| Formula | Theory | Remark | Ideal work of separation [J/m2] |
|---|---|---|---|
| LiI(100)/CaSnF6(11-20), coincidence cell 2 | ML-r2SCAN+rVV10 | this method failed a lab check | 0.5 |
| NbPd3(001)/MgO(100) | ML-r2SCAN+rVV10 | this method failed a lab check | 1.2 |